Within ML-r2SCAN+U, rhombohedral K2SrU3O11 [R-3c] (remark: without LO-TO splitting) is found to have a highest zone-center phonon frequency of 813 cm⁻¹. Within ML-HSE06, Y2Ir2O7 [C2/m] (remark: without LO-TO splitting) is found to have a highest zone-center phonon frequency of 783 cm⁻¹. monoclinic Ca2YAgTe4 [P2/m] was studied in ML-r2SCAN+rVV10 (remark: without LO-TO splitting), where its highest zone-center phonon frequency equals 209 cm⁻¹. monoclinic Ga2InAsSe3 [Cm] was studied in ML-r2SCAN+rVV10 (remark: without LO-TO splitting), where its highest zone-center phonon frequency equals 289 cm⁻¹. monoclinic C5H7N3O2S [P21/c] was studied in ML-r2SCAN (remark: without LO-TO splitting), where its highest zone-center phonon frequency equals 3334 cm⁻¹. Within ML-r2SCAN+rVV10, monoclinic GaAl2Bi3 [Cc] (remark: without LO-TO splitting) is found to have a highest zone-center phonon frequency of 304 cm⁻¹. Within ML-r2SCAN+U, Cr2Nb3WO12 [I41md] (remark: without LO-TO splitting) is found to have a highest zone-center phonon frequency of 833 cm⁻¹. tetragonal SrCdZn2O4 [I-42m] was studied in ML-r2SCAN (remark: without LO-TO splitting), where its highest zone-center phonon frequency equals 528 cm⁻¹. trigonal YGaTeO6 [P-31c] was studied in ML-r2SCAN+U (remark: without LO-TO splitting), where its highest zone-center phonon frequency equals 745 cm⁻¹. Within ML-r2SCAN, trigonal Fr4ZnHgF8 [P3m1] (remark: without LO-TO splitting) is found to have a highest zone-center phonon frequency of 439 cm⁻¹. tetragonal Ba2SrCu2ZnO6 [P4/mmm] was studied in ML-r2SCAN (remark: without LO-TO splitting), where its highest zone-center phonon frequency equals 660 cm⁻¹. trigonal MnTi2Se6 [P-3m1] was studied in ML-r2SCAN+U+rVV10 (remark: without LO-TO splitting), where its highest zone-center phonon frequency equals 309 cm⁻¹. Within ML-r2SCAN+rVV10, tetragonal AgMg2InS4 [I-42m] (remark: without LO-TO splitting) is found to have a highest zone-center phonon frequency of 351 cm⁻¹. Within ML-r2SCAN, tetragonal Ti2Rh3Cu [P4/mmm] (remark: without LO-TO splitting) is found to have a highest zone-center phonon frequency of 282 cm⁻¹. Within ML-r2SCAN+rVV10, Na2PtSe2 [P4/n] (remark: without LO-TO splitting) is found to have a highest zone-center phonon frequency of 233 cm⁻¹. In3AsS6 [C2/m] was studied in ML-r2SCAN+rVV10 (remark: without LO-TO splitting), where its highest zone-center phonon frequency equals 355 cm⁻¹. Within ML-r2SCAN, rhombohedral RbRhO2 [R3m] (remark: without LO-TO splitting) is found to have a highest zone-center phonon frequency of 544 cm⁻¹. Within ML-r2SCAN, triclinic La3Re2O9 [P-1] (remark: without LO-TO splitting) is found to have a highest zone-center phonon frequency of 777 cm⁻¹. Within ML-r2SCAN+rVV10, triclinic Mg(AsF6)2 [P-1] (remark: without LO-TO splitting) is found to have a highest zone-center phonon frequency of 766 cm⁻¹. Within ML-r2SCAN, Y4C3 [Pmn21] (remark: without LO-TO splitting) is found to have a highest zone-center phonon frequency of 628 cm⁻¹. Within ML-r2SCAN, rhombohedral Li2YScC2 [R3m] (remark: without LO-TO splitting) is found to have a highest zone-center phonon frequency of 610 cm⁻¹. Within ML-r2SCAN+rVV10, monoclinic DyGaI3Br [P21/c] (remark: without LO-TO splitting) is found to have a highest zone-center phonon frequency of 185 cm⁻¹. ZnAg4SnGe2S8 [Cmc21] was studied in ML-r2SCANh (remark: without LO-TO splitting), where its highest zone-center phonon frequency equals 399 cm⁻¹. Within ML-r2SCAN+rVV10, rhombohedral TlPtTa8C4S7 [R3m] (remark: without LO-TO splitting) is found to have a highest zone-center phonon frequency of 622 cm⁻¹. Within ML-r2SCAN, rhombohedral ZnHgS2 [R3m] (remark: without LO-TO splitting) is found to have a highest zone-center phonon frequency of 309 cm⁻¹. Within ML-r2SCAN+rVV10, YCl3 [R-3] (remark: without LO-TO splitting) is found to have a highest zone-center phonon frequency of 303 cm⁻¹. Within ML-r2SCAN+U, cubic Ta2VCoBi12O27 [I23] (remark: without LO-TO splitting) is found to have a highest zone-center phonon frequency of 845 cm⁻¹. tetragonal BeGa16Pd7S32 [I41/acd] was studied in ML-r2SCAN (remark: without LO-TO splitting), where its highest zone-center phonon frequency equals 471 cm⁻¹. LiLuSi2O6 [C2/c] was studied in ML-HSE06 (remark: without LO-TO splitting), where its highest zone-center phonon frequency equals 1104 cm⁻¹. Within ML-r2SCAN, monoclinic CsCaV3O9 [Cm] (remark: without LO-TO splitting) is found to have a highest zone-center phonon frequency of 1007 cm⁻¹. Within ML-r2SCAN+rVV10, triclinic Rb2TiCl5F [P1] (remark: without LO-TO splitting) is found to have a highest zone-center phonon frequency of 527 cm⁻¹. rhombohedral La2NiRuO6 [R-3] was studied in ML-r2SCAN+U (remark: without LO-TO splitting), where its highest zone-center phonon frequency equals 679 cm⁻¹.